{"compound": "orthorhombic ZnMnSiO4", "space_group": "No. 62", "method": "ML-HSE06", "optical dielectric constant": 3.20}
{"compound": "Cs2RbNiF6", "space_group": "I4/mmm", "method": "ML-HSE06", "optical dielectric constant": 2.33}
{"compound": "monoclinic Zn2Si5O12", "space_group": "No. 3", "method": "ML-PBEsol+U", "optical dielectric constant": 2.58}
{"compound": "Fe2PbWO7", "space_group": "R-3", "method": "ML-r2SCAN", "electronic contribution to the dielectric constant from r2SCAN": 5.95}
{"compound": "hexagonal SbTa7O19", "space_group": "No. 188", "method": "ML-HSE06", "optical dielectric constant": 4.94}
{"compound": "tetragonal LaAgOS", "space_group": "No. 129", "method": "ML-HSE06", "optical dielectric constant": 5.84}
{"compound": "K3Na3GaSi8Pd", "space_group": "R3", "method": "ML-r2SCAN", "optical dielectric constant": 11.8}
{"compound": "cubic CsW2(NO2)F14", "space_group": "No. 205", "method": "ML-HSE06", "optical dielectric constant": 2.13}